# Machine-learning estimates for real and hypothetical materials (not calculations)

SrSb3Te6 (#8)
functional: ML-r²SCAN+rVV10
free-carrier plasma frequency: 1.74 eV

MgNi4Ag (#39)
functional: ML-r2SCAN
free-carrier plasma frequency: 4.44 eV